Estimates from a network trained on simulations (not simulated directly)

* amorphous Co78Nb10Zr12: ML-r²SCAN (remark: a learned potential made the glass) density ρ 8.55 g/cm^3
* BeZn3S4 (space group P-43m), point defect Cu_Zn, growth conditions giving the lowest defect formation energy: ML-r2SCAN with HSE06 band edges (remark: further charges may be stable) defect formation energy E^f for a mid-gap Fermi level -0.16 eV
* Cd4BeS5 (space group I-4), Er on Cd's site: ML-HSE (remark: further charges may be stable; 4f levels left out) (+/0) CTL above the VBM 2.61 eV
* C6H14N8NiO2 (space group P21/c): ML-r2SCAN+rVV10 hole effective mass mp* 7.0 m_e